Machine-learning estimates for known or invented materials (not first-principles results)

ML-r²SCAN run on SrTeGa₂ [Cmcm] finished: minimum plasma frequency = 1.35 eV
ML-r2SCAN+rVV10 run on MgCd3Br8 [R-3m] finished: m*_DOS (electrons) = 0.31 m_e
ML-r²SCAN run on ZrPdBa₂O₆ [P2₁/c] finished: electron mass parallel to the c-axis = 0.76 m_e
ML-r²SCAN run on GaNb₂TiC₂ [P6₃/mmc] finished: elastic stiffness constant C44 = 148.1 GPa